Machine-learning estimates, not calculations

We ran surrogate r2SCAN+rVV10 on a cubic SrHg (111)/hexagonal Ru (0001) junction and found that its work of separation per unit area is 2.27 J/m^2.
We ran surrogate r2SCAN+rVV10 on P63/mmc LaSeF(10-12) on P63/mmc SrAgP(10-12) and found that its work of separation per unit area is 1.42 J/m^2.
When a marcasite-type NiSb2 (010)/orthorhombic K2S3 (100) junction is calculated with surrogate r2SCAN+rVV10 (remark: this method failed a lab check: work of separation), the work of separation per unit area is 0.51 J/m^2.
We ran surrogate r2SCAN+rVV10 on P63/mmc Hf(10-11) on Pm-3m ScAl3(110) and found that its work of separation per unit area is 3.36 J/m^2.
We ran surrogate r2SCAN+rVV10 on Re (0001) on top of TiAl-terminated antiperovskite-type Ti3AlN (111) (remark: this method has passed no lab check, and failed one on pairs that react) and found that its interface separation energy is 5.21 J/m^2.
We ran surrogate r2SCAN+rVV10 on R-3m La2GeI2(0001) on P21/m PbTi3O7(001) and found that its work of separation per unit area is 0.27 J/m^2.
When Au (111) on top of wurtzite-type AlN (10−10) is calculated with surrogate r2SCAN+rVV10 (remark: this method failed its lab check), the interface separation energy is 1.88 J/m^2.
When a tetragonal Pd4S (100)/cubic RuAl (110) junction is calculated with surrogate r2SCAN+rVV10, the work of separation per unit area is 3.72 J/m^2.
We ran surrogate r2SCAN+rVV10 on a rock-salt TbAs (100)/orthorhombic NiSi (011) junction and found that its work of separation per unit area is 1.66 J/m^2.
We ran surrogate r2SCAN+rVV10 on CuAu (101) on top of molybdenum disilicide-type MoSi2 (001) (remark: this method has passed no lab check, and failed one on pairs that react) and found that its interface separation energy is 2.8 J/m^2.
We ran surrogate r2SCAN+rVV10 on Pm-3m ScPt3(111) on Cmc21 Zn2PN3(100) (remark: this method failed a lab check: work of separation) and found that its work of separation per unit area is 1.9 J/m^2.
We ran surrogate r2SCAN+rVV10 on P63/mmc Ta3AlC2(0001) on Fm-3m Ir2P(110) and found that its work of separation per unit area is 5.45 J/m^2.
We ran surrogate r2SCAN+rVV10 on a cubic Rb2TeCl6 (111)/InSe (0001) (P-6m2) junction and found that its work of separation per unit area is 0.21 J/m^2.
We ran surrogate r2SCAN+rVV10 on a hexagonal LaCu2 (10-11)/hexagonal Pm (0001) junction and found that its work of separation per unit area is 2.24 J/m^2.
We ran surrogate r2SCAN+rVV10 on a NaCl-type LiH (100)/tetragonal Ga2AsP (001) [zincblende (100)] junction and found that its work of separation per unit area is 0.66 J/m^2.
When Pbcn FeAl3Si2(001) on Fd-3m LiZn(100) is calculated with surrogate r2SCAN+rVV10, the work of separation per unit area is 2.27 J/m^2.